Estimated by a model fitted to DFT

{"formula": "theta-Al2O3", "sg": "C2/m", "case": "Br atom occupying an O site paired with a missing Al atom", "xc": "surrogate HSE06", "remark": "shallow levels aren't counted", "transition level above valence band (+1/0) [eV]": 1.11}
{"formula": "monoclinic HfO2", "sg": "P21/c", "case": "Nb_Hf-Na_i complex", "xc": "ML-predicted HSE06", "remark": "shallow levels aren't counted", "location of ε(+2/+1) above the valence band edge [eV]": 3.49}
{"formula": "4H-SiC", "case": "one Au atom in place of a host Si atom and Sc on the Si sublattice side by side", "xc": "ML-HSE06", "remark": "shallow levels aren't counted", "ε(-2/-3) − E_V [eV]": 2.27}
{"formula": "β-Ga2O3", "sg": "C2/m", "case": "Hf_Ga substitution paired with substitutional Se on the O sublattice", "xc": "ML-predicted HSE06", "remark": "shallow levels aren't counted", "position of the +5/+3 level above the VBM [eV]": 0.45}
{"formula": "wurtzite ZnO", "sg": "P63mc", "case": "Sn substituting for Zn and Y on the Zn sublattice side by side", "xc": "ML-predicted HSE06", "remark": "shallow levels aren't counted", "transition level for +3/+2 relative to the VBM [eV]": 1.95}
{"formula": "Hf0.5Zr0.5O2 in hafnia's polar orthorhombic form, with Hf and Zr in alternate (001) planes", "case": "Al atom occupying a Zr site paired with a Se_O substitution", "xc": "ML-predicted HSE06", "remark": "shallow levels aren't counted", "transition level above valence band (+1/-1) [eV]": 2.19}
{"formula": "diamond cubic Si", "case": "O_Si-Pt_Si pair", "xc": "ML-HSE06", "remark": "shallow levels aren't counted", "thermodynamic +2/+1 level above the valence band [eV]": 0.15}
{"formula": "wurtzite GaN", "sg": "P63mc", "case": "substitutional tantalum on the gallium sublattice next to a V_Ga vacancy", "xc": "ML-estimated HSE06", "remark": "shallow levels aren't counted", "ε(0/-1) above the valence band maximum [eV]": 1.52}
{"formula": "α-quartz SiO2", "case": "Ga on Si's site next to Zn on Si's site", "xc": "ML-HSE06", "remark": "shallow levels aren't counted", "energy of the 0/-1 transition above the valence band top [eV]": 1.8}
{"formula": "monoclinic ZrO2", "sg": "P21/c", "case": "P in place of one O atom next to a Sc_Zr substitution", "xc": "ML-predicted HSE06", "remark": "shallow levels aren't counted", "+6/+4 level relative to the VBM [eV]": 1.55}
{"formula": "rutile GeO2", "case": "first-neighbour pair formed by a single N interstitial and substitutional Sn on the Ge site", "xc": "estimated HSE06", "remark": "shallow levels aren't counted", "ε(0/-1) − E_V [eV]": 2.59}
{"formula": "zinc-blende ZnS", "sg": "F-43m", "case": "boron at a zinc site next to antimony at a zinc site", "xc": "ML-HSE06", "remark": "shallow levels aren't counted", "transition level above valence band (+2/+1) [eV]": 2}